formula & space group & functional & remark & result \\
\hline
Sm3Cu3Sb4 & I-43d & ML-hybrid DFT (HSE06) & 4f levels left out & estimated band gap 0.58 eV \\
Hf2W3Re2 & I4/mmm & ML-DFT (r2SCAN) & - & bulk modulus 257 GPa \\
MoAl5/Ga2AsSb(001) Schottky contact & - & ML-r2SCAN with HSE06 band edges & this method failed a lab check & electron barrier 0.04 eV \\
Sc2Mn2AlZnInS9 & C2/c, no. 15 & ML-r2SCAN+rVV10 & - & estimated band gap 1.04 eV \\